Surrogate-model predictions

ML-HSE06 predicts that Fe on C's site next to a vacancy of C in C (Fd-3m) has a binding energy evaluated at the conduction band's bottom of 7.82 eV.

ML-estimated HSE06 gives the nearest-neighbour configuration of one Hf atom in place of a host Si atom and the Na-on-Si substitution in β-Si3N4 a fixed-charge binding energy for Hf_Si(0) + Na_Si(-2) → Hf_Si–Na_Si(-2) of 0.44 eV.

surrogate HSE06 predicts that the Cu_i-H_i pair in monoclinic HfO2 (P21/c) has a neutral binding energy of 3.17 eV.

ML-HSE06 gives a Ta atom occupying a Hf site paired with an extra, interstitial F atom in HfZrO4 (Pc) (an ordered alloy) a reaction energy gain for Ta_Hf(+1) + F_i(+1) → Ta_Hf–F_i(+2) of -0.17 eV.

ML-predicted HSE06 gives the Ga_O-Zr_Si complex in α-quartz SiO2 a neutral complex dissociation energy of 0.75 eV.

estimated DFT-HSE06 gives a complex of a native O interstitial and the vanadium interstitial in rutile GeO<sub>2</sub> a binding energy (energy released on pairing) for O<sub>i</sub><sup>2-</sup> + vanadium<sub>i</sub><sup>1+</sup> ⇌ (O<sub>i</sub>–vanadium<sub>i</sub>)<sup>1-</sup> of 1.83 eV.

ML-predicted HSE06 predicts that the first-neighbour pair formed by Be at a site normally held by Ga and the Ga interstitial in 3C-GaP has a pair binding energy at total charge 0 of 1.04 eV.

ML-HSE06 gives Ni on Al's site next to interstitial O in α-Al2O3 (remark: shallow levels aren't counted) a (-1/-3) level measured from the valence band maximum of 4.63 eV.

ML-estimated HSE06 predicts that the Ca_Sn-Cu_i complex in rutile SnO2 (remark: shallow levels aren't counted) has a transition level for +2/+1 relative to the VBM of 0.08 eV.

ML-estimated HSE06 predicts that Be substituting for Si and Ca occupying one Si site side by side in 4H-SiC (remark: shallow levels aren't counted) has a -1/-2 level, VBM-referenced of 1.39 eV.

ML-HSE06 gives Sc at a Ga site beside Ba at a Ga site in β-Ga2O3 (remark: shallow levels aren't counted) a 0/-1 level relative to the VBM of 1.28 eV.

ML-predicted HSE06 gives molybdenum at a calcium site beside arsenic replacing a fluorine atom in fluorite CaF2 (remark: shallow levels aren't counted) a transition level above valence band (+8/+6) of 0.73 eV.

ML-predicted HSE06 predicts that a single O vacancy with the Be_Ga substitutional defect as its nearest neighbour in InGaZnO4 (P2/m) (an ordered alloy) (remark: shallow levels aren't counted) has a transition level above valence band (+2/+1) of 0.06 eV.

ML-r2SCAN predicts that the F interstitial in the +1 charge state in MoS2 (P63/mmc) (bulk 2H) has a migration barrier of 1.25 eV.

ML-predicted HSE06 gives a complex of N substituting for O and substitutional Te on the O site at nearest-neighbour separation in wurtzite ZnO (P63mc) a pair binding energy at total charge -1 of 0.1 eV.

ML-HSE06 predicts that a complex of As at an O site and Hf substituting for In in bixbyite In2O3 has a pair binding energy at total charge +6 of -1.52 eV.